According to ML-r²SCAN+rVV10, CaAg (010) [Cmcm] on Sb2Se3 (100) [Pnma], coincidence cell 2 (remark: this method failed a lab check) has a W_sep of 1.5 J m-2.
According to ML-HSE06, CaSrGeS4 (P2_12_12_1, no. 19) has an ε_inf of 4.7.
According to ML-r²SCAN and HSE06, FeNi2O3 (Immm, no. 71) has an ε(0) of 14.
According to ML-r²SCAN+rVV10 with HSE06 band edges, F-43m BAs(110) on Immm Sr2PdO3(001) has a valence-band offset (BAs minus Sr2PdO3) of -0.1 eV.
According to ML-HSE06, glassy 56.1SiO2·24.5Al2O3·19.4Ta2O5 (remark: a learned potential made the glass) has a predicted bandgap with tail states of 4.9 eV.
According to ML-r2SCAN, a (100)-oriented surface of V5Na3O14 (P-1, no. 2) has a VBM depth below vacuum of 7.1 eV.
According to ML-HSE06, the C_O defect in Au2CaO4 (I4_1/a, no. 88) (remark: further charges may be stable) has a (0/-) charge transition level above the VBM of 2.6 eV.
At the ML-r²SCAN+rVV10 level, PbS2 (C2/c) shows a m_h* of 0.7 mₑ.
According to ML-r²SCAN+U, FeScNiO4 (Imma, no. 74) has a compression modulus of 183 GPa.
According to ML-HSE06 with spin–orbit coupling, the InSb/In0.1875Al0.8125As0.25Sb0.75 heterojunction grown on AlSb(001) (remark: this method failed a lab check) has a conduction-band offset (In0.1875Al0.8125As0.25Sb0.75 minus InSb) of 0.6 eV.
According to ML-r²SCAN+rVV10, UBa2LiTe5 (Cmc2_1, no. 36) has an E_f of -1.5 eV per atom.
At the ML-r2SCAN level, Fe2ZnTe4 (Fd-3m, no. 227) (remark: without LO-TO splitting) shows a highest-frequency Γ mode without LO–TO splitting of 223 1/cm.